crystal	space group	case	functional	remark	result
Pb0.73Al0.16Si0.11O1.19 glass	-	-	ML-r²SCAN+rVV10	a learned potential made the glass	E_form -1.82 eV atom⁻¹
Ca3CdS4	P4/mmm	-	ML-r2SCAN meta-GGA	-	conduction-band effective mass 0.34 m_e
Mg4PdAu3	R-3m	(11-20) face	ML-RPBE	-	DFT (RPBE) adsorption energy for H* 0.00 eV
BaSi on amorphous HfSiO4 with 4.5 O/nm² between them	-	-	ML-r2SCAN meta-GGA	a learned potential made the glass; this method failed a lab check	gate electrode EWF 3.68 eV
amorphous SiO2/Ni3Mo interface	-	-	ML-r2SCAN meta-GGA	a learned potential made the glass	rigid work of separation 0.72 J m⁻²
Mg3V2O8	Cmc21	-	ML-r²SCAN+U	-	mean linear CTE at 300 K 8.9 10⁻⁶/K
InxGa1−xSb (x = 0.125)/In0.0625Al0.3125Ga0.625Sb heterojunction (substrate: GaSb(001))	-	-	ML-HSE06 + SOC	this method failed a lab check	conduction band lineup (In0.0625Al0.3125Ga0.625Sb measured from In0.125Ga0.875Sb) 0.34 eV
R-3 ZnTiO3(0001) on R-3c Al2O3(0001)	-	-	ML-r²SCAN+rVV10	this method failed a lab check	separation work 2.55 J m⁻²